Neural-network predictions for possibly hypothetical materials (not calculations):

Calculations on AsBi4P3S16 in P42/mcm, No. 132 with ML-r2SCAN+rVV10 yield an estimated VBM–CBM gap of 1.53 eV.

Calculations on HfIrMnRu in F-43m, No. 216 with ML-r2SCAN yield an estimated VBM–CBM gap of 0.00 eV.

With ML-r2SCAN, we obtain for Pd3Sc7 in Im-3m, No. 229 an estimated VBM–CBM gap of 0.00 eV.

With ML-r2SCAN, we obtain for O6RbSbSn in P312, No. 149 an estimated VBM–CBM gap of 2.66 eV.

Calculations on Al4Au4CoSn2 in Pmmn, No. 59 with ML-r2SCAN yield an estimated VBM–CBM gap of 0.00 eV.

With ML-r2SCAN, we obtain for Ge2Li3S8Y7 in P-1, No. 2 an estimated VBM–CBM gap of 0.10 eV.

Calculations on MnCu2O3 in I-4m2 with ML-r2SCAN yield an estimated VBM–CBM gap of 0.14 eV.

With ML-r2SCAN+rVV10, we obtain for BrCuNaS in P4/nmm, No. 129 an estimated VBM–CBM gap of 0.00 eV.